| Formula | Space group | System | Functional | Remark | Result |
|---|---|---|---|---|---|
| C24H24N4O4Si | P-1, No. 2 | - | ML-r2SCAN+rVV10 | - | mh* 11.7 m0 |
| MgPd(100) contact to γ-Mg2SiO4(110) | - | - | ML-r2SCAN+rVV10 with HSE06 band edges | this method failed a lab check | electron barrier height 2.94 eV |
| SrZrO3/SrSn0.75Ti0.25O3 heterojunction on a (001) BaTiO3 substrate | - | - | an ML model of a dielectric-dependent hybrid+SOC | this method failed a lab check | ΔEv (SrZrO3 relative to SrSn0.75Ti0.25O3) -0.04 eV |
| PbTi0.25Ge0.75O3/CaHf0.75Ti0.25O3 heterojunction on a (001) SrTiO3 substrate | - | - | an ML model of a dielectric-dependent hybrid+SOC | this method failed a lab check | ΔEc (CaHf0.75Ti0.25O3 relative to PbTi0.25Ge0.75O3) 1.28 eV |
| C14H21NO3 | P21 | - | ML-r2SCAN+rVV10 | - | shear modulus G 5.5 GPa |
| scandium antimonide ScSb | F-43m, No. 216 | (1 1 0) surface | ML-RPBE | - | DFT-RPBE adsorption energy E_ads of H 0.48 eV |
| a-K0.53Sn0.28Al0.19O1.11 | - | - | ML-r2SCAN+rVV10 | a learned potential made the glass | formation energy E_f -2.21 eV/atom |
| ScP/InAlAs2(110) Schottky junction | - | - | ML-DFT-r2SCAN | - | interfacial energy 0.67 J/m^2 |
| a-Sb8Se34Si25Te33 | - | - | ML-r2SCAN+rVV10 | a learned potential made the glass | formation energy E_f -0.18 eV/atom |
| zirconium rhodium nitride Zr6RhN | P-1, No. 2 | - | ML-DFT-r2SCAN | - | shear modulus G 53 GPa |
| amorphous W44As37Zn19 oxide | - | - | ML-r2SCAN with HSE06's shift | a learned potential made the glass; this method failed a lab check | predicted optical band gap (Tauc) 4.25 eV |
| BaGe6/Si(001) Schottky junction | - | - | ML-DFT-r2SCAN | - | interfacial energy 0.24 J/m^2 |
| Sr3WO6 | P43 | (001) surface, from the bulk band edges | ML-r2SCAN+U | - | ionization energy 4.45 eV |
| VTi on amorphous ZrO2 | - | - | ML-DFT-r2SCAN | a learned potential made the glass; this method failed a lab check | effective gate work function φm,eff 3.81 eV |
| VRh3(110) grown on LaRh2(111) | - | - | ML-r2SCAN+rVV10 | this method failed a lab check | separation work 4.21 J/m^2 |
| Ga2TeMo2PbWO14 | P-1, No. 2 | - | ML-r2SCAN+U | - | shear modulus G 46.1 GPa |
| a-Ge16Sb22Se29Si10Te23 | - | - | ML-r2SCAN+D3 | a learned potential made the glass | energy of formation -0.08 eV/atom |
| Ra2Th2Mg3Zn2In3 | Pmmm | - | ML-DFT-PBEsol | - | predicted bandgap 0.00 eV |
| InAs covered by amorphous Si0.9Sc0.1O1.95 | - | - | ML-r2SCAN with hybrid band edges | a learned potential made the glass; this method failed a lab check | electron barrier height 5.11 eV |
| amorphous Y52Si48 oxynitride with 11% N | - | - | ML-DFT-r2SCAN | a learned potential made the glass | energy of formation -3.18 eV/atom |
| Ba0.5Ca0.5Hf0.25Ti0.75O3/LaInO3 heterojunction on a (001) LaScO3 substrate | - | - | an ML model of a dielectric-dependent hybrid+SOC | this method failed a lab check | ΔEv (Ba0.5Ca0.5Hf0.25Ti0.75O3 relative to LaInO3) -0.06 eV |
| Ba3YGa2O8 | C2/m | - | ML-DFT-r2SCAN | - | predicted bandgap 1.25 eV |
| Ca48Fe27P25 metallic glass | - | - | ML-DFT-r2SCAN | a learned potential made the glass | formation energy E_f -0.41 eV/atom |
| WCr3 | P4/mmm | - | ML-DFT-r2SCAN | - | predicted bandgap 0.00 eV |